Machine-learning estimates, not calculations

At the ML-HSE06 hybrid DFT level, a nearest-neighbor N_B–Mn_B pair in h-BN (remark: shallow levels aren't counted) shows a double donor level (1+/2+) above Ev of 0.64 eV. At the surrogate HSE06 hybrid DFT level, As on Zr's site next to interstitial N in monoclinic ZrO2 in P21/c (remark: shallow levels aren't counted) shows a transition level (5-/3-) above Ev of 5.07 eV. According to ML-HSE06 hybrid DFT, Si on O's site next to Sn on Ge's site in α-quartz GeO2 in P3121 (remark: shallow levels aren't counted) has a double acceptor level (2-/1-) above Ev of 4.6 eV. According to surrogate HSE06 hybrid DFT, a nearest-neighbor F_O–Cl_O pair in rock-salt MgO (remark: shallow levels aren't counted) has a transition level (0/2+) above Ev of 6.15 eV. At the surrogate HSE06 hybrid DFT level, a nearest-neighbor C_i–Ca_Ga pair in monoclinic Ga2O3 (remark: shallow levels aren't counted) shows an acceptor level (1-/0) above Ev of 3.64 eV. At the ML-predicted HSE06 hybrid DFT level, a nearest-neighbor Si_Al–C_O pair in theta-Al2O3 (remark: shallow levels aren't counted) shows a transition level (4+/5+) above Ev of 1 eV. At the ML-estimated HSE06 hybrid DFT level, a nearest-neighbor Sn_Si–La_Si pair in beta-Si3N4 (remark: shallow levels aren't counted) shows a donor level (0/1+) above Ev of 0.62 eV. At the estimated HSE06 hybrid DFT level, a nearest-neighbor Fe_i–S_O pair in HfO2 in Pca21, #29 (remark: shallow levels aren't counted) shows a triple donor level (2+/3+) above Ev of 1.8 eV. According to ML-predicted HSE06 hybrid DFT, As on N's site next to Ge on Al's site in wurtzite AlN in P63mc (remark: shallow levels aren't counted) has a triple donor level (2+/3+) above Ev of 0.04 eV. At the ML-estimated HSE06 hybrid DFT level, a nearest-neighbor Pd_Si–Ga_Si pair in c-Si (remark: shallow levels aren't counted) shows a donor level (0/1+) above Ev of 0.45 eV. According to ML-predicted HSE06 hybrid DFT, a nearest-neighbor Na_In–F_O pair in ZnGaInO4 in P2/m, #10 (ordered alloy) (remark: shallow levels aren't counted) has a donor level (0/1+) above Ev of 0.32 eV. According to ML-HSE06 hybrid DFT, a nearest-neighbor Li_i–N_O pair in rutile SnO2 (remark: shallow levels aren't counted) has a donor level (0/1+) above Ev of 1.79 eV. At the estimated HSE06 hybrid DFT level, Ge on Y's site next to interstitial Co in cubic Y2O3 in Ia-3 (remark: shallow levels aren't counted) shows a triple donor level (2+/3+) above Ev of 2.11 eV. At the surrogate HSE06 hybrid DFT level, a nearest-neighbor V_In–Ga_In pair in zinc-blende InP in F-43m, #216 (remark: shallow levels aren't counted) shows a triple acceptor level (3-/2-) above Ev of 1.05 eV. According to surrogate HSE06 hybrid DFT, Na on In's site next to Ti on In's site in bixbyite In2O3 in Ia-3 (remark: shallow levels aren't counted) has a double donor level (1+/2+) above Ev of 0.07 eV. According to ML-predicted HSE06 hybrid DFT, a nearest-neighbor Re_Sc–Ga_Sc pair in cubic Sc2O3 (remark: shallow levels aren't counted) has an acceptor level (1-/0) above Ev of 4.98 eV.